Estimates, from a fitted model

The accepted ML-estimated energy gap of Ge0.27Sn0.73O0.9S0.1 is 2.71 eV.